According to ML-DFT-r2SCAN, Cr$_5$Se$_8$ in #12 has a bulk resistivity at room temperature of 120 uOhm cm. At the ML-DFT-r2SCAN level, V$_3$Se$_2$S$_2$ in #2 shows a bulk resistivity at room temperature of 137 uOhm cm. At the ML-DFT-r2SCAN level, Rh$_5$CuIn$_2$ in #123 shows a bulk resistivity at room temperature of 24 uOhm cm. At the ML-DFT-r2SCAN level, AsCoC$_2$ in #38 shows a bulk resistivity at room temperature of 30 uOhm cm. According to ML-DFT-r2SCAN, TaPt$_3$ in #139 has a bulk resistivity at room temperature of 14 uOhm cm. At the ML-PBEsol + spin-orbit coupling level, Sc$_2$Mn$_3$Fe in #63 shows a bulk resistivity at room temperature of 95 uOhm cm. At the ML-DFT-r2SCAN level, ScMg in #221 shows a bulk resistivity at room temperature of 23 uOhm cm. According to ML-DFT-r2SCAN, Hf$_3$TiGe$_3$Mo$_2$ in #65 has a bulk resistivity at room temperature of 53 uOhm cm.